Approximate values from a learned model for known or invented materials (not calculations).

We ran ML-r2SCAN with HSE06's shift on amorphous Ca93Cu7 oxide (remark: a learned potential made the glass; this method failed a lab check) and found that its predicted Tauc gap is 3.86 eV. We ran ML-r2SCAN with HSE06's shift on a-AlOxNy (O:N = 78:22) (remark: a learned potential made the glass; this method failed a lab check) and found that its predicted Tauc gap is 4.69 eV. When a-Hf₀.₇₁Al₀.₂₃Ti₀.₀₆O₁.₈₈₅ is calculated with ML-r2SCAN with HSE06's shift (remark: a learned potential made the glass; this method failed a lab check), the predicted Tauc gap is 4.48 eV. When a-Si₀.₅₁La₀.₂₆Ta₀.₂₃O₁.₉₈₅ is calculated with ML-r2SCAN with HSE06's shift (remark: a learned potential made the glass; this method failed a lab check), the predicted Tauc gap is 5.45 eV. When a-Si₀.₄₈Mg₀.₃₇Y₀.₁₅O₁.₅₅₅ is calculated with ML-r2SCAN with HSE06's shift (remark: a learned potential made the glass; this method failed a lab check), the predicted Tauc gap is 6.21 eV. We ran ML-r2SCAN with HSE06's shift on a-Al₀.₄₇Si₀.₃B₀.₂₃O₁.₆₅ (remark: a learned potential made the glass; this method failed a lab check) and found that its predicted Tauc gap is 6.55 eV. When amorphous Zr91Ge9 oxynitride with 40% N is calculated with ML-r2SCAN with HSE06's shift (remark: a learned potential made the glass; this method failed a lab check), the predicted Tauc gap is 3.20 eV. When amorphous La80B20 oxynitride with 40% N is calculated with ML-r2SCAN with HSE06's shift (remark: a learned potential made the glass; this method failed a lab check), the predicted Tauc gap is 3.06 eV. When a-Al₀.₃₆Te₀.₂₇Se₀.₃₇ is calculated with ML-r2SCAN with HSE06's shift (remark: a learned potential made the glass; this method failed a lab check), the predicted Tauc gap is 1.84 eV. We ran ML-r2SCAN with HSE06's shift on amorphous Si78Mg22 oxide (remark: a learned potential made the glass; this method failed a lab check) and found that its predicted Tauc gap is 6.58 eV. We ran ML-r2SCAN with HSE06's shift on a-Ta₀.₅₃Bi₀.₃₃Pb₀.₁₄O₁.₉₆ (remark: a learned potential made the glass; this method failed a lab check) and found that its predicted Tauc gap is 3.99 eV. We ran ML-r2SCAN with HSE06's shift on a-Pb₀.₃₈Al₀.₃₆Hf₀.₂₆O₁.₄₄ (remark: a learned potential made the glass; this method failed a lab check) and found that its predicted Tauc gap is 3.47 eV. We ran ML-r2SCAN with HSE06's shift on a-Si₀.₃₄Hf₀.₂₉Ba₀.₂₄Al₀.₁₃O₁.₆₉₅ (remark: a learned potential made the glass; this method failed a lab check) and found that its predicted Tauc gap is 5.98 eV. We ran ML-r2SCAN with HSE06's shift on a-La₀.₆₆Ti₀.₂₃Zr₀.₀₇Si₀.₀₄O₁.₆₇ (remark: a learned potential made the glass; this method failed a lab check) and found that its predicted Tauc gap is 4.72 eV. We ran ML-r2SCAN with HSE06's shift on amorphous P54Al29Ni17 oxynitride with 60% N (remark: a learned potential made the glass; this method failed a lab check) and found that its predicted Tauc gap is 3.86 eV. When a-Ta₀.₁₂Ge₀.₃₉Se₀.₄₉ is calculated with ML-r2SCAN with HSE06's shift (remark: a learned potential made the glass; this method failed a lab check), the predicted Tauc gap is 1.10 eV.